## Ni in Ir at 600 K
ML-r²SCAN results
ΔG_seg (bulk → GB): -0.22 eV